Estimates, from a fitted model

For each compound: ML-estimated elastic constant C11 [GPa]; ML-estimated maximum zone-centre phonon frequency [cm^-1]; ML-estimated modulus of compression [GPa]; ML-estimated room-temperature thermal conductivity [W/(m K)]; ML-estimated mean atomic volume [Å³]
Mg₃Co₂Se₅: 90, 300, 50, 2.2, 21
P6/mmm YMn6In4Ge2: 140, 280, 78, 4.7, 17.4
Al₂Hf₃Mg₃O₁₂: 310, 830, 170, 4.5, 10.8
Ti₀.₂₆V₀.₇₄: 180, 280, 140, 16, 14.7
LaGe₂Ru₃: 250, 290, 160, 7.0, 17.3
Pd₂Pt₁₀Rh₃: 340, 220, 250, 58, 14.7
Ca₃TeO₅: 110, 700, 74, 2.2, 14.9
Cs₂SnCl₅.₄₂Br₀.₅₈: 16, 310, 11, 0.64, 31
In₅.₇₆Fe₀.₂₄WO₁₂: 240, 810, 180, 3.0, 12.2
I4/mmm GdSi₂Pd₂: 210, 410, 130, 26, 17.0
Cs₃NaMnBr₆: 29, 190, 15, 0.46, 37
Pm-3m RbBeF3: 58, 700, 32, 2.9, 15.0
CeRu₂Ge₁.₉₂Si₀.₀₈: 200, 310, 120, 16, 18.1
S₀.₈₈Y₀.₁₂O₂: 30, 1300, 15, 2.2, 15.9
Al₃.₉Ga₀.₁C₃: 320, 860, 170, 14, 11.5
CsBiO2: 48, 580, 24, 1.1, 24
LuSc3P4S16: 69, 610, 29, 2.2, 23
Im-3m Co₀.₉₆Ni₀.₀₄: 260, 290, 190, 100, 11.2
In₀.₈₅Al₀.₁₅P: 110, 400, 72, 11, 25
BaBr₂F₈: 25, 610, 17, 0.64, 17.3
Li₀.₂₅Na₀.₇₅Br: 39, 190, 21, 1.4, 25
Ga₂PdO₄: 270, 730, 190, 8.0, 11.0
Cs3Sb1.2Bi0.8Cl9: 26, 310, 15, 0.31, 33
Pt₀.₈Ir₀.₂: 370, 180, 280, 46, 14.9
B₂Ge₀.₉₉Si₀.₀₁O₄: 200, 1300, 80, 6.1, 9.9
YNbRu: 190, 260, 140, 23, 19.7
Lu3InErPd2: 130, 200, 80, 14, 23
Mn2.43Fe0.3995Ni0.0705Ca0.12Al1.98Si3O12: 310, 1000, 180, 4.3, 9.8
Fm-3m HoS₀.₇₉₂Se₀.₁₉₈O₀.₀₀₆: 230, 300, 100, 21, 21
Ni₃.₀₄Ga₀.₀₂₆₄Al₀.₈₅₃₆Ta₀.₀₈: 240, 340, 180, 21, 11.5
CrWNi: 390, 340, 260, 18, 12.9
YGeAg: 160, 210, 90, 2.4, 20